rhombohedral Pb2SbI (R-3m), interstitial F
functional: an ML model of the study of a defect (r2SCAN+rVV10, against HSE06's band edges)
remark: further charges may be stable
formation energy of the defect with the Fermi level at mid-gap, under growth conditions that favour it: 0.5 eV

orthorhombic CsNbB2O6 (Pmn2_1), interstitial As
functional: ML-HSE06
remark: further charges may be stable
(1-/0) acceptor level above the valence band: 3.5 eV

cubic GaAuZnAl (F-43m)
functional: ML-r²SCAN
plasma energy ħω_p: 8.5 eV

LaIrSi (P4/nmm)
functional: ML-GGA-PBEsol
shear elastic modulus: 46 GPa

FrMgAl5Cd2S11 (P21/c)
functional: ML-HSEsol
heat of formation: -1.2 eV/atom

tetragonal La2SnTe (I4_1/amd)
functional: ML-HSE06
predicted bandgap energy: 0.0 eV

orthorhombic C5H3NI2 (Fmm2)
functional: ML-r²SCAN
m_h: 3.0 m0

amorphous SiO2/HfO2 with a dipole layer of Sr oxide (3.6×10¹⁴ cations/cm²)
functional: ML-r²SCAN
remark: a learned potential made the glass; this method failed a lab check; the HfO2 is largely crystalline
shift in threshold voltage: -1.15 V

HfO2 covered by AuTi, with 7 O/nm² at the interface
functional: ML-r²SCAN
remark: a learned potential made the glass; this method failed a lab check
effective workfunction Φ_eff: 4.1 eV

RbAuSiS3 (C2/m)
functional: ML-GW (G₀W₀@HSE06)
predicted bandgap energy: 3.8 eV

trigonal K3V(PO4)2 (P-3m1), at 300 K
functional: ML-r2SCAN+U
monoisotopic lattice thermal conductivity: 1.8 W/mK

Mo(110)–1L SnSe interface
functional: ML-r2SCAN+rVV10
energy per unit area to separate the interface into unrelaxed slabs: 3.8 J/m^2

glassy Zn-Nb-Al-Ga-O (cation ratio Zn:Nb:Al:Ga = 63:18:16:3)
functional: ML-r2SCAN+rVV10
remark: a learned potential made the glass
density: 5.0 g/cm^3

hexagonal MgTe (P6_3mc), Mg_{i} migration, ion charge: 2, path: the easiest
functional: ML-r2SCAN on a learned potential's paths
migration barrier: 0.6 eV

monolayer BiOI on TiS2
functional: ML-r2SCAN+rVV10
energy per unit area to separate the interface into unrelaxed slabs: 0.2 J/m^2

Sr2Cu(AsO4)2 (C2/m)
functional: ML-r2SCAN and HSE06
ε_inf: 2.8